{"formula": "Ti6Ca2TeO15", "sg": "C2/m, #12", "xc": "ML-r²SCAN+U and HSE06", "ionic dielectric constant": 24.5}
{"formula": "Sn2BrF3", "sg": "P2_13, #198", "xc": "ML-r²SCAN", "ionic dielectric constant": 28.8}
{"formula": "AgBaSbSe3", "sg": "C2/m, #12", "xc": "ML-r²SCAN and r²SCAN+rVV10", "ionic dielectric constant": 22.7}
{"formula": "BeCaO2", "sg": "Pna2_1, #33", "xc": "ML-r²SCAN", "ionic dielectric constant": 6.8}
{"formula": "KTeO5N", "sg": "Pbcn, #60", "xc": "ML-r²SCAN", "ionic dielectric constant": 6.3}
{"formula": "Pb5OS4", "sg": "I4, #79", "xc": "ML-r²SCAN and r²SCAN+rVV10", "ionic dielectric constant": 116}
{"formula": "MgZnF4", "sg": "Pnc2", "xc": "ML-r²SCAN", "ionic dielectric constant": 4.36}
{"formula": "Pt2Hf6O15", "sg": "Cmme, #67", "xc": "ML-r²SCAN", "ionic dielectric constant": 14.9}